Surrogate-model predictions

Task: estimate the surrogate r2SCAN+rVV10 result for Fd-3m ZnRh2O4(110) on F-43m ZnTe(100).
Answer: separation work 1.72 J/m^2

Q: What does surrogate r2SCAN+rVV10 give for Hf3AlN(001) on a Sb(0001) substrate?
A: The separation work is 1.74 J/m^2.